Wherever a method is named below, the value is a machine-learned estimate of what it would give, not a calculation or measurement. Some random noise has been added.

We consider the Al₂O₃/Si(100) interface with a single C atom replacing Si (remark: an idealized interface; a learned potential made the glass), for which the estimated r2SCAN segregation energy is about -1.53 eV.
Our estimated HSE06 estimate of the pairing energy for neutral defects (> 0 is attractive) for a vacancy neighboring substitutional Sr in diamond-cubic germanium is 2.74 eV.
[estimated HSE06] The association energy (isolated defects minus complex) for neutral defects for the Ge(Ga)-Bᵢ associate in cubic GaAs is 0.6 eV.
Question: For the Hf₀.₅Zr₀.₅O₁.₄₅N₀.₃₆/Si(100) interface with the Ag_i defect (remark: an idealized interface; a learned potential made the glass), what is the segregation energy (negative when the best interface site is more stable than a site inside the semiconductor) in estimated r2SCAN? Answer: -1.89 eV.
The E_b for neutral pair from neutral constituents (positive = bound) obtained with estimated HSE06 for the complex formed by In replacing Be and Se replacing O (In(Be)–Se(O)) in wurtzite BeO (P63mc) is 0.0 eV.
Within estimated HSE06, the complex binding energy (neutral pair from neutral constituents, positive means attraction) for the complex formed by bromine incorporated on the germanium sublattice and vanadium incorporated on the silicon sublattice in zinc-blende Si0.5Ge0.5 (ordered alloy) comes to 1.5 eV.
The table lists the estimated HSE06 binding energy of the complex (energy released on pairing) for neutral defects for the Hf-Ag pair ($\mathrm{Hf_{i}}$–$\mathrm{Ag_{i}}$) in Si as 0.8 eV.
Estimated HSE06 predicts the association energy (neutral defects, energy cost of separating the pair) for the (Ca_{Ge} + Br_{Ge}) complex in zinc-blende Si₀.₅Ge₀.₅ (chemically ordered alloy) to be about 2.04 eV.
When Nb at an interstitial site at the buried interface of CuZn-covered Ge(100) (remark: an idealized interface) is treated with estimated r2SCAN, the solute segregation energy (energy with the dopant at its preferred interface site less that with it in the semiconductor) is -2.3 eV.
With exchange and correlation described by estimated r2SCAN, the segregation energy per dopant atom for the Al_Ge substitutional defect at the interface between Sb and Ge(100) (remark: an idealized interface) is -0.71 eV.
Q: What is the estimated HSE06 capture energy (drop in energy on adding one neutral interstitial to the neutral cluster) for the complex formed when interstitial Al joins a complex of one vacancy and three Si on adjoining lattice sites in diamond-cubic Ge (Fd-3m)? A: 5.9 eV.
Entry for one Nb atom in an interstitial position at the junction of Pt and Si(110) (remark: an idealized interface): estimated r2SCAN interface segregation energy (lowest-energy interface site minus semiconductor bulk site) = about -2.10 eV.
In the estimated HSE06 description of a substitutional arsenic impurity at the tellurium site complexed with a substitutional lanthanum impurity at the zinc site (As_{Te}–La_{Zn}) in ZnTe (F-43m, cubic), the binding energy (positive if they attract) (between neutral defects) is 2.3 eV.
This section concerns one B atom in an interstitial position at the interface that Si(111) forms with PdGa (remark: an idealized interface), whose segregation energy (negative when the best interface site is more stable than a site inside the semiconductor) in estimated r2SCAN is -2.5 eV.
